Approximate values from a learned model for materials that may not exist (not simulated directly).

[ML-r²SCAN+rVV10] tetragonal In2ZnSe4 (space group I-4, No. 82): effective mass of holes = 0.69 mₑ
[ML-r²SCAN+rVV10] monoclinic PuBi2K2S6 (space group C2/m, No. 12): effective mass of holes = 1.76 mₑ
[ML-r²SCAN+rVV10] tetragonal Rb2SbBr5 (space group I4mm, No. 107): effective mass of holes = 1.82 mₑ
[ML-HSE06 with spin-orbit coupling where it matters, averaged at 300 K, over all directions] CdMg2Se3 (space group Cmc21), carriers: holes: HSE06 mean hole effective mass mh* = 1.28 mₑ
[ML-r²SCAN] monoclinic LaBaF5 (space group C2/c, No. 15): effective mass of holes = 6.2 mₑ
[ML-r²SCAN] rhombohedral MgCs4Cl6 (space group R-3c, No. 167): effective mass of holes = 12.2 mₑ
[ML-r²SCAN] BaSiTl2S6 (space group P1): effective mass of holes = 1.39 mₑ
[ML-r²SCAN] hexagonal La2O2Se (space group P6_3/mmc, No. 194): effective mass of holes = 1.26 mₑ
[ML-r²SCAN] hexagonal P6CrSiS8 (space group P6_3mc, No. 186): effective mass of holes = 4.0 mₑ
[ML-r²SCAN] orthorhombic Y3O4Br (space group Cmcm, No. 63): effective mass of holes = 2.61 mₑ
[ML-r²SCAN, without spin-orbit coupling, averaged at 300 K] tetragonal PbSnSeS (space group I4_1/amd, No. 141): average hole effective mass = 0.133 mₑ
[ML-r²SCAN] Zn4Se3S (space group P-43m): effective mass of holes = 0.70 mₑ
[ML-r²SCAN+rVV10] triclinic C12H13N2O8V (space group P-1, No. 2): effective mass of holes = 9.7 mₑ
[ML-r²SCAN+rVV10] orthorhombic SnCuLaTeSe2 (space group Cmcm, No. 63): effective mass of holes = 0.75 mₑ
[ML-r²SCAN] monoclinic Ta2AlO6F (space group C2/c, No. 15): effective mass of holes = 3.3 mₑ
[ML-r²SCAN+rVV10] orthorhombic BaSi2O5 (space group Pnma, No. 62): effective mass of holes = 6.0 mₑ
[ML-r²SCAN] tetragonal Rh4TiZr2Sb4 (space group I-42m, No. 121): effective mass of holes = 0.82 mₑ
[ML-r²SCAN+rVV10] triclinic C6H8BaN6O8 (space group P-1, No. 2): effective mass of holes = 16.7 mₑ
[ML-r²SCAN+rVV10, without spin-orbit coupling, averaged at 300 K, over all directions] Zn2OTe (space group P1): average hole effective mass = 0.61 mₑ
[ML-r²SCAN+rVV10, averaged at 300 K] Ag3SbTe3S (space group P3): average hole effective mass = 0.68 mₑ
[ML-r²SCAN] gamma-CaSO4 (space group P6_422, No. 181): effective mass of holes = 4.7 mₑ
[ML-r²SCAN+U] Ba3CaFe4Br12F4 (space group R3m): effective mass of holes = 18.9 mₑ
[ML-r²SCAN+rVV10] rhombohedral Be2PbTl2F8 (space group R-3m, No. 166): effective mass of holes = 4.2 mₑ
[ML-r²SCAN+rVV10] triclinic C28H28N4O2S2 (space group P-1, No. 2): effective mass of holes = 9.0 mₑ
[ML-r²SCAN+U] triclinic Yb2CoCr2O14Ge2 (space group P-1, No. 2): effective mass of holes = 11.6 mₑ
[ML-r²SCAN] Na3Hg2NpS6 (space group Pnma): effective mass of holes = 4.5 mₑ
[ML-r²SCAN+U] monoclinic Ni3P4O16 (space group P2_1/c, No. 14): effective mass of holes = 10.3 mₑ
[ML-r²SCAN] cubic NpSrO3 (space group Pm-3m, No. 221): effective mass of holes = 2.82 mₑ
[ML-r²SCAN] cubic BiFrF4 (space group I2_13, No. 199): effective mass of holes = 1.92 mₑ
[ML-r²SCAN+U] rhombohedral WCoZn2O6 (space group R3, No. 146): effective mass of holes = 4.8 mₑ
[ML-r²SCAN+rVV10] triclinic CdICl2 (space group P-1, No. 2): effective mass of holes = 2.13 mₑ
[ML-r²SCAN+rVV10] rhombohedral Pb4BaCl10 (space group R-3m, No. 166): effective mass of holes = 2.77 mₑ